- hexagonal TiB2 (10-11) grown on orthorhombic CuTe (001): ML-r²SCAN+rVV10 (remark: this method failed a lab check) separation work 0.83 J m⁻²